Estimates from a network trained on simulations for real and hypothetical materials (not simulated directly).

Calculations on CoGa3 (space group P42/mnm) with ML-DFT (r2SCAN) yield an electron-phonon resistivity at 300 K of 71 uOhm cm. With ML-DFT (r2SCAN), we obtain for the (001) surface of SrAu2InSi (space group P4/nmm) a work function of 3.88 eV. With ML-DFT (r2SCAN), we obtain for amorphous Al48Si41Zr11 oxide (remark: a learned potential made the glass) a static k value of 7.15. Calculations on amorphous Sb25Ge11S64 with ML-hybrid DFT (HSE06) (remark: a learned potential made the glass) yield an estimated bandgap energy with band tails omitted of 2.64 eV. Calculations on CdHg3O4 (space group Amm2) with ML-r2SCAN and r2SCAN+rVV10 yield a low-frequency dielectric constant of 11.6. With an ML model of the study of a defect (r2SCAN, against HSE06's band edges), we obtain for an interstitial H atom in dicopper tin trisulfide (space group Cc) (remark: further charges may be stable) a mid-gap defect formation energy in the most favourable chemical-potential limit of 1.30 eV. With ML-DFT (r2SCAN), we obtain for Li₃CuAs₄O₁₆(5 1 1̄) surface (space group C2/m) an adsorption energy E_ads of S at the r2SCAN level of 0.02 eV. Calculations on La₃B₂C₄(1 2 1) surface (space group Immm) with ML-DFT (r2SCAN) yield an E_surf of 1.00 J/m2. Calculations on glassy silicon boron gallium magnesium oxynitride (Si₀.₄₅B₀.₂₁Ga₀.₁₈Mg₀.₁₆O₁.₁₉₆N₀.₂₉₉) with ML-r2SCAN with HSE06's shift (remark: a learned potential made the glass; this method failed a lab check) yield an estimated Tauc gap of 5.05 eV. With ML-DFT (r2SCAN), we obtain for crystalline Au3V on amorphous SiO2 (remark: a learned potential made the glass; this method failed a lab check) a WF_eff of 4.65 eV. With ML-r2SCAN+rVV10 with HSE06 band edges, we obtain for the interface between Ag(001) and LaPO₄(001) an n-type SBH of 3.07 eV. Calculations on Y₂SeS(101̄2) surface (space group P6̄m2) with ML-DFT (r2SCAN) yield an E_surf of 0.98 J/m2.